1. Al4Cu2Hf (#11): ML-r²SCAN rms Fermi velocity 5.47 ×10⁵ m/s
2. Dy6P2TeSe3 (#12): ML-r²SCAN rms Fermi velocity 5.69 ×10⁵ m/s
3. FeCoSe3 (#161): ML-r²SCAN+rVV10 rms Fermi velocity 2.15 ×10⁵ m/s
4. IrOsSc6 (#12): ML-r²SCAN+rVV10 rms Fermi velocity 2.49 ×10⁵ m/s
5. W2La2N5H (#38): ML-r²SCAN rms Fermi velocity 4.38 ×10⁵ m/s
6. FeSnAsO (P4/nmm): ML-r²SCAN+rVV10 rms Fermi velocity 5.19 ×10⁵ m/s
7. Ti8Zr3Hf (#160): ML-r²SCAN rms Fermi velocity 2.11 ×10⁵ m/s
8. Sc3Zr4Mg3Hf4 (#186): ML-r²SCAN rms Fermi velocity 1.99 ×10⁵ m/s